These calculated values have been blurred a little, so none is exact

| Crystal | System | Functional | Remark | Result |
|---|---|---|---|---|
| monoclinic HfO2 | Nb_Hf-N_i complex | approximate HSE06 | Nb_Hf–N_i(-2) can rearrange into a lower defect; Nb_Hf–N_i(-3) can rearrange into a lower defect; Nb_Hf–N_i can rearrange into a lower defect | transition level above valence band (-2/-3) 4.8 eV |
| α-quartz SiO2 | Ga_Si substitution | approximate HSE06 | - | +1/0 level relative to the VBM -0.19 eV |
| hexagonal La2O3 | nearest-neighbor pair of a Zr atom occupying a La site and a Sr atom occupying a La site | approximate HSE06 | the host may rearrange around Sr_La–Zr_La(-1) | transition level above valence band (-1/-2) 4.64 eV |
| monoclinic ZrO2 | nearest-neighbor pair of the O vacancy and Y replacing a Zr atom | approximate HSE06 | - | ε(+1/0) referenced to the valence band edge 4.04 eV |
| Si-I | Sb occupying one Si site in the first coordination shell of substitutional Au on the Si site | approximate HSE06 | - | transition level above valence band (+1/0) 0.28 eV |